Output of a DFT surrogate for known or invented materials (not simulated directly):

ML-r2SCAN with HSE06 band edges gives an iodine-for-sulfur substitution (IS) in tetragonal barium trisulfide in P$\bar{4}$2$_{1}$m (in the growth regime where the defect forms most readily) (remark: further charges may be stable) a formation energy with Fermi level at valence band top (charge 0) of 1.78 eV.
ML-r2SCAN+rVV10 shifted to the HSE06 gap predicts that orthorhombic Rb$_{2}$CdSiSe$_{4}$ in Fddd has an estimated onset above band gap of 0.327 eV.
ML-DFT (r2SCAN) predicts that monoclinic CaScAg$_{6}$ in C2/m has a reflectance (633 nm) of 60.1 %.
ML-DFT (r2SCAN) gives AcHoNa2Te4 in #10 (remark: 4f levels left out) a r2SCAN gap without the coupling of 1.68 eV.
ML-r2SCAN+U predicts that SrZnNi(AsO4)2 in P-1 has a mean phonon frequency of 375 cm-1.
ML-DFT (r2SCAN) predicts that tetragonal Ti$_{3}$GaZn$_{4}$ in P4/mmm has a states at Fermi level of 0.448 per eV per atom.
ML-DFT (r2SCAN) gives tetragonal LaYCo$_{2}$N$_{4}$ in I4/mmm a volume of 12.2 Å³ per atom.
ML-r2SCAN+U gives monoclinic YSO$_{4}$ in P2$_{1}$/c a density of 4.16 g/cm³.